{"compound": "La0.5Bi0.5In0.5Y0.5O3/strontium stannate heterojunction, coherently strained to (001)-oriented SrTiO3", "method": "an ML model of a dielectric-dependent hybrid+SOC", "remark": "this method failed a lab check", "E_c(SrSnO3) - E_c(La0.5Bi0.5In0.5Y0.5O3) [eV]": -1.1}
{"compound": "PbHf0.75Ge0.25O3/LaAl0.5Lu0.5O3 heterojunction, coherently strained to (001)-oriented PbSnO3", "method": "an ML model of a dielectric-dependent hybrid+SOC", "remark": "this method failed a lab check", "E_c(LaAl0.5Lu0.5O3) - E_c(PbHf0.75Ge0.25O3) [eV]": 2.6}
{"compound": "β-Al0.5Ga1.5O3/β-Al1.25In0.5Ga0.25O3 heterojunction, coherently strained to (010)-oriented β-Al1.5In0.25Ga0.25O3", "method": "an ML model of a dielectric-dependent hybrid+SOC", "remark": "this method failed a lab check", "E_c(β-Al1.25In0.5Ga0.25O3) - E_c(β-Al0.5Ga1.5O3) [eV]": -0.2}
{"compound": "LaGa0.75Sc0.25O3/KTa0.5Nb0.5O3 heterojunction, coherently strained to (001)-oriented LaScO3", "method": "an ML model of a dielectric-dependent hybrid+SOC", "remark": "this method failed a lab check", "E_c(KTa0.5Nb0.5O3) - E_c(LaGa0.75Sc0.25O3) [eV]": -2.9}
{"compound": "β-Al0.5In0.5GaO3/β-AlIn0.5Ga0.5O3 heterojunction, coherently strained to (−201)-oriented β-Al0.75Ga1.25O3", "method": "an ML model of a dielectric-dependent hybrid+SOC", "remark": "this method failed a lab check", "E_c(β-AlIn0.5Ga0.5O3) - E_c(β-Al0.5In0.5GaO3) [eV]": 0.2}
{"compound": "β-In0.25Ga1.75O3/β-AlGaO3 heterojunction, coherently strained to (001)-oriented β-Al1.5In0.5O3", "method": "an ML model of a dielectric-dependent hybrid+SOC", "remark": "this method failed a lab check", "E_c(β-AlGaO3) - E_c(β-In0.25Ga1.75O3) [eV]": 1.1}
{"compound": "β-Ga2O3/β-AlIn0.25Ga0.75O3 on β-Al0.5In0.5GaO3(001)", "method": "an ML model of a dielectric-dependent hybrid+SOC", "remark": "this method failed a lab check", "E_c(β-AlIn0.25Ga0.75O3) - E_c(β-Ga2O3) [eV]": 0.5}
{"compound": "potassium tantalate/KTa0.25Nb0.75O3 heterojunction, coherently strained to (001)-oriented SrTiO3", "method": "an ML model of a dielectric-dependent hybrid+SOC", "remark": "this method failed a lab check", "E_c(KTa0.25Nb0.75O3) - E_c(KTaO3) [eV]": -0.6}
{"compound": "β-Al0.25Ga1.75O3/β-Ga2O3 heterojunction, coherently strained to (010)-oriented β-Al0.25Ga1.75O3", "method": "an ML model of a dielectric-dependent hybrid+SOC", "remark": "this method failed a lab check", "E_c(β-Ga2O3) - E_c(β-Al0.25Ga1.75O3) [eV]": -0.2}
{"compound": "Ba0.5Pb0.5Hf0.5Sn0.5O3/Ba0.5Ca0.5Zr0.25Hf0.75O3 heterojunction, coherently strained to (001)-oriented KTa0.75Nb0.25O3", "method": "an ML model of a dielectric-dependent hybrid+SOC", "remark": "this method failed a lab check", "E_c(Ba0.5Ca0.5Zr0.25Hf0.75O3) - E_c(Ba0.5Pb0.5Hf0.5Sn0.5O3) [eV]": 1.0}
{"compound": "KTaO3/LaScO3 on KNbO3(001)", "method": "an ML model of a dielectric-dependent hybrid+SOC", "remark": "this method failed a lab check", "E_c(LaScO3) - E_c(KTaO3) [eV]": 2.6}
{"compound": "BiAlO3/sodium tantalate heterojunction, coherently strained to (001)-oriented SrTiO3", "method": "an ML model of a dielectric-dependent hybrid+SOC", "remark": "this method failed a lab check", "E_c(NaTaO3) - E_c(BiAlO3) [eV]": 0.8}
{"compound": "La0.5Bi0.5InO3/strontium stannate heterojunction, coherently strained to (001)-oriented LaIn0.5Lu0.5O3", "method": "an ML model of a dielectric-dependent hybrid+SOC", "remark": "this method failed a lab check", "E_c(SrSnO3) - E_c(La0.5Bi0.5InO3) [eV]": -1.2}
{"compound": "Ba0.5Ca0.5TiO3/LaScO3 on NdScO3(001)", "method": "an ML model of a dielectric-dependent hybrid+SOC", "remark": "this method failed a lab check", "E_c(LaScO3) - E_c(Ba0.5Ca0.5TiO3) [eV]": 2.7}
{"compound": "Sr0.5Pb0.5HfO3/YLuO3 heterojunction, coherently strained to (001)-oriented BaSn0.5Ti0.5O3", "method": "an ML model of a dielectric-dependent hybrid+SOC", "remark": "this method failed a lab check", "E_c(YLuO3) - E_c(Sr0.5Pb0.5HfO3) [eV]": 2.0}
{"compound": "β-Al1.25In0.25Ga0.5O3/β-Al0.75In0.25GaO3 on β-Ga2O3(010)", "method": "an ML model of a dielectric-dependent hybrid+SOC", "remark": "this method failed a lab check", "E_c(β-Al0.75In0.25GaO3) - E_c(β-Al1.25In0.25Ga0.5O3) [eV]": -0.2}